# A fitted model's guesses for known or invented materials (not calculations)

Calculations on Ag2CdSiSe2S2 (space group Fmm2) with ML-DFT (r2SCAN) yield a polaron-renormalized hole effective mass of 1.04 m0. Calculations on PtTiO4 (space group I41md) with ML-DFT (r2SCAN) yield a polaron-renormalized hole effective mass of 2.42 m0. With ML-r²SCAN+rVV10 and r²SCAN, we obtain for CuAgBiO3 (space group P2_1/m, No. 11) a polaron-renormalized hole effective mass of 3.65 m0. With ML-DFT (r2SCAN), we obtain for K2GaAlSn4 (space group Cc) a polaron-renormalized hole effective mass of 0.348 m0.